# Properties predicted by machine learning for materials that may not exist (not calculations)

When a crystalline MoN/HfSiO$_{4}$ gate stack is calculated with ML-r²SCAN (remark: a learned potential made the glass; this method failed a lab check), the effective work function is 4.38 eV. When a LuAu/HfO$_{2}$ gate stack is calculated with ML-r²SCAN (remark: a learned potential made the glass; this method failed a lab check), the effective work function is 3.38 eV. When an Ag$_{3}$Nb/HfO$_{2}$ gate stack is calculated with ML-r²SCAN (remark: a learned potential made the glass; this method failed a lab check), the effective work function is 3.95 eV. We ran ML-r²SCAN on a Rh$_{3}$Mg/SiO$_{2}$ gate stack (remark: a learned potential made the glass; this method failed a lab check) and found that its effective work function is 3.81 eV. We ran ML-r²SCAN on a crystalline MoPbN$_{2}$/Al$_{2}$O$_{3}$ gate stack (remark: a learned potential made the glass; this method failed a lab check) and found that its effective work function is 4.04 eV. When a Mg$_{3}$Al/SiO$_{2}$ gate stack is calculated with ML-r²SCAN (remark: a learned potential made the glass; this method failed a lab check), the effective work function is 3.40 eV. We ran ML-r²SCAN on a Sn$_{3}$Pd/ZrO$_{2}$ gate stack (remark: a learned potential made the glass; this method failed a lab check) and found that its effective work function is 4.28 eV. When NbCa on amorphous Al2O3 is calculated with ML-r²SCAN (remark: a learned potential made the glass; this method failed a lab check), the effective work function is 3.28 eV. We ran ML-r²SCAN on a Mg$_{3}$Re/Al$_{2}$O$_{3}$ gate stack (remark: a learned potential made the glass; this method failed a lab check) and found that its effective work function is 3.35 eV. When an Ag$_{3}$Nb/ZrO$_{2}$ gate stack is calculated with ML-r²SCAN (remark: a learned potential made the glass; this method failed a lab check), the effective work function is 4.00 eV. When an YTa/ZrO$_{2}$ gate stack is calculated with ML-r²SCAN (remark: a learned potential made the glass; this method failed a lab check), the effective work function is 3.57 eV. When a Mg$_{3}$Ta/SiO$_{2}$ gate stack is calculated with ML-r²SCAN (remark: a learned potential made the glass; this method failed a lab check), the effective work function is 3.35 eV. We ran ML-r²SCAN on a Mo$_{3}$Cd/ZrO$_{2}$ gate stack (remark: a learned potential made the glass; this method failed a lab check) and found that its effective work function is 3.95 eV. When a largely disordered Ti$_{3}$Zr/Al$_{2}$O$_{3}$ gate stack, interfacial oxygen 4.5 nm⁻² is calculated with ML-r²SCAN (remark: a learned potential made the glass; this method failed a lab check), the effective work function is 3.57 eV. We ran ML-r²SCAN on PbTi on amorphous HfO2 with 2 O/nm² between them (remark: a learned potential made the glass; this method failed a lab check) and found that its effective work function is 3.80 eV. When a Re$_{3}$Zn/ZrO$_{2}$ gate stack is calculated with ML-r²SCAN (remark: a learned potential made the glass; this method failed a lab check), the effective work function is 4.09 eV.